Estimated by a model fitted to DFT

Pb(111)/baddeleyite-type ZrO2(111) interface | ML-estimated r²SCAN+rVV10 (remark: this method failed a lab check: a work of adhesion's change between two substrates) | ideal work of separation (W_sep): 0.43 J/m2
CuZn(110) on Ti-ended Ti3SiC2(0001) (312 MAX structure) | ML-estimated r²SCAN+rVV10 (remark: this method has passed no lab check, and failed one on pairs that react) | ideal work of separation (W_sep): 3.87 J/m2
hexagonal TiB2(0001)/cubic SnTe(100) | ML-estimated r²SCAN+rVV10 (remark: this method failed a lab check: work of separation) | separation work: 3.09 J/m2
I4/mmm VNi3(101) on I4/mmm Pt2Si(100) | ML-estimated r²SCAN+rVV10 | separation work: 4.51 J/m2
tetragonal Ti5Te4(100)/face-centered cubic Ag(111) | ML-estimated r²SCAN+rVV10 | separation work: 0.71 J/m2
CoAl(110)/LaGaO3(010) interface | ML-estimated r²SCAN+rVV10 (remark: this method failed a lab check: a work of adhesion's change between two substrates) | ideal work of separation (W_sep): 2.34 J/m2
monoclinic InTaO4(110)/cubic BaTe(100) | ML-estimated r²SCAN+rVV10 | separation work: 0.95 J/m2
hexagonal ZrNi3(0001)/cubic K2Pt(111) | ML-estimated r²SCAN+rVV10 (remark: this method failed a lab check: work of separation) | separation work: 1.7 J/m2
hcp Er(10-11)/hexagonal WS2(0001) | ML-estimated r²SCAN+rVV10 (remark: this method failed a lab check: work of separation) | separation work: 1.63 J/m2
hexagonal Ti2InN(10-10)/α-Al(100) | ML-estimated r²SCAN+rVV10 | separation work: 1.58 J/m2
inverse perovskite Ti3InN(111)/perovskite Ti3AlN(110) | ML-estimated r²SCAN+rVV10 | separation work: 3.76 J/m2
I4/mcm CuAl2(101) on Im-3m W(111) | ML-estimated r²SCAN+rVV10 | separation work: 4.29 J/m2